Estimates, from a fitted model

compound | ML-estimated shear modulus [GPa]
Be13Fe 122
Rb2EuNb5O15 53
YMn2SiB (Cmcm) 85
YS0.9Se0.1 47.7
MnCoOs2 177
ClSb (Im-3m, No. 229) 7.8
CsSmCdS3 (Cmcm, No. 63) 16.8
Li4MnO3 54
Al2Ge3Mn3O12 85
Zr0.96Ti0.04C0.94 167
TiTaCr 62
CrKO7P2 39.9
Zr2Al0.21Bi0.79C (P6_3/mmc, No. 194) 76
Si2CS 42.2
Ca0.03Sr0.97TiO3 109
Fe0.828Cu0.092O 53
Nb3Rh0.99Co0.01 90
BaP6O10 16.2
SrH4SeO6 15.4
Tb2Mn4V4O17 42.2
La3Cu0.9Ag0.1SnS7 28.5